This document contains no calculations or measurements, only machine-learned estimates of what each named method would give. Some random noise has been added.

The value we adopt for the ML-r²SCAN interfacial segregation energy (energy at the preferred interface site, taking the semiconductor interior as zero) of interstitial molybdenum at the interface between V (bcc) and Si(110) (remark: an idealized interface) is -2.49 eV.
Note that the ML-HSE E_b (positive means attraction) for neutral defects for a pair made of a C-on-O substitution and interstitial Zn (C_O–Zn_i) in sinoite (disilicon dinitride oxide) is 4.7 eV.
For an O_i-W_i pair in diamond-cubic Ge (#227), the binding energy of the complex (positive means attraction) for neutral defects at the ML-HSE level of theory is 0.6 eV.
Turning to the defect in diamond cubic silicon made by adding a single palladium interstitial to a vacancy decorated with two Al on adjacent substitutional sites (remark: all defects neutral), the ML-HSE binding energy of the added interstitial amounts to 3.1 eV.
For a film of TiAl(101) on CaF2(111) with a sheet density of 5.9e14 oxygen atoms per cm² at the interface (remark: not checked against measurements), the work of separation (relaxed, with the impurity staying on whichever surface gives the lower energy) expected from ML-r²SCAN is about 0.4 J/m².
In this work, the binding energy for neutral defects (positive if bound) for Mo on Ga's site next to interstitial Li in zinc-blende GaP (F-43m) at the ML-HSE level is 0.6 eV.
